Neural-network predictions for materials that may not exist

[ML-DFT (r2SCAN)] monoclinic yttrium sesquisulfide (P2₁/m): total (electronic + ionic) dielectric constant = 15.2
[ML-DFT (r2SCAN)] monoclinic Be₂Ag₃SbO₆ (C2/m): total (electronic + ionic) dielectric constant = 9.2